Estimated by a model fitted to DFT

SrZrN2(10-14) [R-3m]/ZnAl2S4(100) [Fd-3m] / ML-r2SCAN+rVV10 / work of separation 1.08 J/m²
MnSb(10-10) [P63/mmc]/IrSi(101) [Pnma] / ML-r2SCAN+rVV10 / work of separation 1.97 J/m²
TiRu(100) [Pm-3m]/RbTbSe2(0001) [R-3m] / ML-r2SCAN+rVV10 (remark: this method failed a lab check: work of separation) / work of separation 0.6 J/m²
InAs(110) [F-43m]/ThSe2(101) [Pnma] / ML-r2SCAN+rVV10 / work of separation 0.62 J/m²
Ti5Si3(0001) [P63/mcm]/C(0001) [P63/mmc] / ML-r2SCAN+rVV10 / work of separation 1.47 J/m²
Mo(110) [Im-3m]/Ta3N5(110) [Cmcm] / ML-r2SCAN+rVV10 (remark: this method failed a lab check: work of separation) / work of separation 2.92 J/m²
CaBr2(100) [Pnnm]/Y2SiO5(10-1) [C2/c] / ML-r2SCAN+rVV10 / work of separation 0.79 J/m²
PtGe(001) [Pnma]/GdTaO4(001) [P2/c] / ML-r2SCAN+rVV10 (remark: this method failed a lab check: work of separation) / work of separation 0.91 J/m²
Gd2BiO2(101) [I4/mmm]/Ni(100) [Fm-3m] / ML-r2SCAN+rVV10 / work of separation 2 J/m²
Ir(100) [Fm-3m]/AgTaF6(110) [P42/mcm] / ML-r2SCAN+rVV10 (remark: this method failed a lab check: work of separation) / work of separation 1.1 J/m²
ThP(100) [Fm-3m]/TiAl(101) [P4/mmm] / ML-r2SCAN+rVV10 / work of separation 2.18 J/m²
Zn(10-10) [P63/mmc]/NiSi2(111) [Fm-3m] / ML-r2SCAN+rVV10 / work of separation 1.67 J/m²
NiB(010) [Cmcm]/GeTe(11-20) [R3m] / ML-r2SCAN+rVV10 (remark: this method failed a lab check: work of separation) / work of separation 1.33 J/m²
GdGaO3(001) [Pnma]/La2Hf2O7(110) [Fd-3m] / ML-r2SCAN+rVV10 / work of separation 1.25 J/m²
Pnma Pt2Ge3(201) on P63/m Ti3Se4(10-10) / ML-r2SCAN+rVV10 / work of separation 1.7 J/m²
Pm-3m Ba3SnO(110) on P42/mnm RuO2(100) / ML-r2SCAN+rVV10 / work of separation 1.9 J/m²